Pt3Sn(111) on BaF2(111) (fluorite structure) / ML-r2SCAN+rVV10 with HSE06 band edges / Schottky barrier to the conduction band: 4.02 eV
CuAu(101) on a Si3N4(0001) (α-silicon nitride type) substrate / ML-r2SCAN+rVV10 with HSE06 band edges / Schottky barrier to the conduction band: 4.20 eV
Na(110) on GaPO4(01−12) (berlinite structure) / ML-r2SCAN+rVV10 with HSE06 band edges / Schottky barrier to the conduction band: 1.69 eV
Os(0001) on a valentinite-type Sb2O3(100) substrate / ML-r2SCAN+rVV10 with HSE06 band edges / Schottky barrier to the conduction band: 1.35 eV
Co(0001) on a rock salt-type NaF(110) substrate / ML-r2SCAN+rVV10 with HSE06 band edges / Schottky barrier to the conduction band: 3.36 eV
Pt(111) on a rock salt-type KBr(110) substrate / ML-r2SCAN+rVV10 with HSE06 band edges / Schottky barrier to the conduction band: 2.92 eV
Cu(001) on a scheelite-type BaWO4(001) substrate / ML-r2SCAN+rVV10 with HSE06 band edges / Schottky barrier to the conduction band: 1.86 eV
Cu(111) on SrF2(110) (fluorite structure) / ML-r2SCAN+rVV10 with HSE06 band edges / Schottky barrier to the conduction band: 4.25 eV
CuZn(110) on an orthorhombic perovskite-type CaTiO3(001) substrate / ML-r2SCAN+rVV10 with HSE06 band edges / Schottky barrier to the conduction band: 0.27 eV
Pb(001) on a rhombohedral trifluoride-type AlF3(10−10) substrate / ML-r2SCAN+rVV10 with HSE06 band edges / Schottky barrier to the conduction band: 1.67 eV
Re(0001) on LiF(110) (rock salt structure) / ML-r2SCAN+rVV10 with HSE06 band edges / Schottky barrier to the conduction band: 6.04 eV
Rh(111) on LiF(001) (rock salt structure) / ML-r2SCAN+rVV10 with HSE06 band edges / Schottky barrier to the conduction band: 6.52 eV
V(110) on NaTaO3(001) (orthorhombic perovskite structure) / ML-r2SCAN+rVV10 with HSE06 band edges / Schottky barrier to the conduction band: 0.03 eV
Os(0001) on KCl(110) (rock salt structure) / ML-r2SCAN+rVV10 with HSE06 band edges / Schottky barrier to the conduction band: 2.87 eV
Nb(110) on a zircon-type YPO4(100) substrate / ML-r2SCAN+rVV10 with HSE06 band edges / Schottky barrier to the conduction band: 3.07 eV
Na(110) on a β-NaFeO2-type LiGaO2(100) substrate / ML-r2SCAN+rVV10 with HSE06 band edges / Schottky barrier to the conduction band: 0.89 eV
Co(0001) on a Sr-terminated orthorhombic perovskite-type SrHfO3(101) substrate / ML-r2SCAN+rVV10 with HSE06 band edges / Schottky barrier to the conduction band: 2.34 eV
Ga(010) on a rock salt-type KCl(110) substrate / ML-r2SCAN+rVV10 with HSE06 band edges / Schottky barrier to the conduction band: 2.83 eV
TiN(001) on a B-type pentoxide-type Nb2O5(100) substrate / ML-r2SCAN+rVV10 with HSE06 band edges / Schottky barrier to the conduction band: 0.38 eV
Ce(111) on a rock salt-type BaO(110) substrate / ML-r2SCAN+rVV10 with HSE06 band edges / Schottky barrier to the conduction band: -0.11 eV
RuAl(110) on a fluorite-type CeO2(111) substrate / ML-r2SCAN+rVV10 with HSE06 band edges / Schottky barrier to the conduction band: 0.76 eV
Sb(0001) on an antifluorite-type Na2O(111) substrate / ML-r2SCAN+rVV10 with HSE06 band edges / Schottky barrier to the conduction band: 2.65 eV
Cu3Au(111) on a spinel-type MgAl2O4(001) substrate / ML-r2SCAN+rVV10 with HSE06 band edges / Schottky barrier to the conduction band: 3.50 eV
TiN(001) on a calcite-type MgCO3(10−14) substrate / ML-r2SCAN+rVV10 with HSE06 band edges / Schottky barrier to the conduction band: 1.39 eV